Q: What does ML-r²SCAN give for Mo₂WO₉ (space group No. 5)?
A: The estimated band-gap energy is 2.39 eV.

Task: estimate the ML-r²SCAN result for a dilute Sn solute in Rh (space group Fm-3m).
Answer: solution energy relative to the elemental solute -0.70 eV

Task: estimate the ML-r²SCAN result for Sr₂VCl₆ (space group No. 14).
Answer: hole mass 35 m₀

Q: What does ML-r2SCAN+rVV10 give for a-SiC₁.₃₈₁ (2.719 g/cm3) (remark: a learned potential made the glass)?
A: The formation energy relative to the pure elements is 0.33 eV/atom.